Estimates, from a fitted model

Columns: ML-estimated volume per atom [Å³ per atom]; ML-estimated Debye θ [K]
Al₃F₁₂LiRb₂: 12.86, 441
As₂CeCu₃: 17.05, 262
CsSe₁₂TbV₄: 26.1, 170
Rb2AsO3F (Pnma): 18.94, 239
K₄O₁₇W₅: 14.85, 291
Br₉Ho₂K₃: 33.9, 142
H₆K₄S₄Tc: 19.39, 231
B₃F₂H₂NaS₅: 17.30, 249
Fe₂O₁₀STe₂: 13.29, 336
CrBH₂₀C₆O: 8.58, 350
CF₃N₂O₃S₂Te₂: 16.85, 179
Hf₂N₃O₂Ta: 12.21, 414
Al₄BaNi₉: 13.61, 374
Ga₂HgTe₄: 31.0, 178
Ba₂CuS₂.₉₅Se₀.₀₅: 26.1, 250
B₄Co₃O₁₂Sm: 9.49, 578
FeZr: 16.30, 391
Ag₃HMgO₈P₂: 11.90, 321
F₂Hg₂La: 20.3, 164
ordered Mg₀.₅Hg₀.₅C₂S₂N₂: 19.95, 182
SrGa2S4 (Fddd): 23.6, 290
B₃O₁₀PPb₃: 12.82, 322
B₂GdPt₃ (P6/mmm): 13.99, 301
GdO₈P₂Rb₃: 15.92, 333